Estimated by a model fitted to DFT

* monoclinic ZrO2 (space group P21/c), Re on Zr's site next to Zn on Zr's site: ML-HSE06 (remark: shallow levels aren't counted) (0/−) acceptor level above the valence band 3.24 eV
* CaF2 (space group Fm-3m), indium substituting for calcium paired with scandium substituting for calcium: ML-HSE06 (remark: shallow levels aren't counted) (−/2−) double acceptor level above the valence band 9.07 eV
* α-quartz SiO2 (space group P3221), sodium substituting for silicon paired with beryllium in an interstitial position: ML-HSE06 (remark: shallow levels aren't counted) (+/0) donor level above the valence band 2.94 eV
* tetragonal SrTiO3, phosphorus substituting for titanium paired with tantalum substituting for titanium: ML-estimated HSE06 (remark: shallow levels aren't counted) (2+/0) transition level above the valence band 3.27 eV
* hafnon (HfSiO4), boron substituting for hafnium paired with iron substituting for silicon: ML-estimated HSE06 (remark: shallow levels aren't counted) (0/−) acceptor level above the valence band 1.6 eV
* rutile TiO2, phosphorus substituting for oxygen paired with beryllium in an interstitial position: estimated HSE06 (remark: shallow levels aren't counted) (+/0) donor level above the valence band 3.27 eV
* beta-Si3N4 (space group P63/m), indium substituting for silicon paired with phosphorus substituting for silicon: surrogate HSE06 (remark: shallow levels aren't counted) (+/0) donor level above the valence band 0.02 eV
* hexagonal GeO2, fluorine substituting for oxygen paired with chlorine in an interstitial position: surrogate HSE06 (remark: shallow levels aren't counted) (0/2−) transition level above the valence band 5.39 eV
* polar orthorhombic HfO2 (space group Pca21), nitrogen substituting for oxygen paired with interstitial hafnium: ML-predicted HSE06 (remark: shallow levels aren't counted) (5+/3+) transition level above the valence band 1.04 eV
* wurtzite AlN, manganese substituting for aluminum paired with tungsten substituting for aluminum: surrogate HSE06 (remark: shallow levels aren't counted) (−/2−) double acceptor level above the valence band 5.33 eV
* wurtzite GaN (space group P63mc), lanthanum substituting for gallium paired with phosphorus substituting for nitrogen: ML-estimated HSE06 (remark: shallow levels aren't counted) (+/0) donor level above the valence band 0.65 eV
* zinc-blende GaP (space group F-43m), scandium substituting for gallium paired with a gallium vacancy: estimated HSE06 (remark: shallow levels aren't counted) (0/−) acceptor level above the valence band 0.5 eV
* bixbyite In2O3 (space group Ia-3), B on In's site next to Si on In's site: ML-predicted HSE06 (remark: shallow levels aren't counted) (3+/2+) triple donor level above the valence band 0.14 eV
* zinc-blende SiGe (space group F-43m), nitrogen substituting for silicon paired with nitrogen substituting for silicon, atomically ordered alloy: ML-estimated HSE06 (remark: shallow levels aren't counted) (−/2−) double acceptor level above the valence band 1.07 eV
* α-Al2O3 (space group R-3c), arsenic substituting for oxygen paired with carbon substituting for aluminum: estimated HSE06 (remark: shallow levels aren't counted) (2−/3−) triple acceptor level above the valence band 6.74 eV
* InGaZnO4 (space group P2/m), calcium substituting for zinc paired with manganese substituting for indium, atomically ordered alloy: ML-estimated HSE06 (remark: shallow levels aren't counted) (+/0) donor level above the valence band 0.94 eV
* rutile SnO2 (space group P42/mnm), calcium substituting for tin paired with indium substituting for tin: estimated HSE06 (remark: shallow levels aren't counted) (0/−) acceptor level above the valence band 0.97 eV
* rock-salt MgO, germanium substituting for magnesium paired with yttrium substituting for magnesium: ML-HSE06 (remark: shallow levels aren't counted) (+/−) transition level above the valence band 5.55 eV
* diamond cubic Si (space group Fd-3m), C on Si's site next to interstitial vanadium (V, which isn't a vacancy): ML-HSE06 (remark: shallow levels aren't counted) (+/0) donor level above the valence band 0.79 eV
* HfZrO4 (space group Pc), indium substituting for hafnium paired with scandium substituting for hafnium, atomically ordered alloy: estimated HSE06 (remark: shallow levels aren't counted) (0/2−) transition level above the valence band 1.18 eV
* B4 ZnO, aluminum substituting for zinc paired with fluorine in an interstitial position: ML-predicted HSE06 (remark: shallow levels aren't counted) (+/0) donor level above the valence band 0.07 eV
* cubic Sc2O3 (space group Ia-3), Be on Sc's site next to interstitial vanadium (V, which isn't a vacancy): ML-HSE06 (remark: shallow levels aren't counted) (3+/2+) triple donor level above the valence band 0.24 eV
* 4H-SiC, phosphorus substituting for carbon paired with chlorine in an interstitial position: ML-HSE06 (remark: shallow levels aren't counted) (2+/0) transition level above the valence band 1.86 eV
* ZrSiO4 (space group I41/amd), Ca on Si's site next to Lu on Zr's site: ML-HSE06 (remark: shallow levels aren't counted) (2+/+) double donor level above the valence band 0.04 eV
* h-BN, beryllium substituting for boron paired with zirconium substituting for boron: surrogate HSE06 (remark: shallow levels aren't counted) (−/2−) double acceptor level above the valence band 5.14 eV
* sinoite (Si2N2O), germanium substituting for silicon paired with magnesium substituting for silicon: surrogate HSE06 (remark: shallow levels aren't counted) (2−/4−) transition level above the valence band 6.18 eV
* zinc-blende ZnSe, indium substituting for zinc paired with a zinc vacancy: ML-HSE06 (remark: shallow levels aren't counted) (+/0) donor level above the valence band 0.34 eV
* zinc-blende GaAs (space group F-43m), gallium-on-arsenic antisite paired with magnesium substituting for gallium: ML-predicted HSE06 (remark: shallow levels aren't counted) (−/2−) double acceptor level above the valence band 1.11 eV
* hexagonal La2O3 (space group P-3m1), Al on La's site next to interstitial Fe: estimated HSE06 (remark: shallow levels aren't counted) (+/0) donor level above the valence band 3.49 eV